Estimates from a network trained on simulations for real and hypothetical materials (not calculations)

Ca3La3Ta2Ni7 [P-31m, #162]
functional: ML-r2SCAN+rVV10
ω_p: 2.62 eV

Rb3Al(N3)6 [P-1, #2]
functional: ML-DFT-r2SCAN
effective hole mass: 16.2 mₑ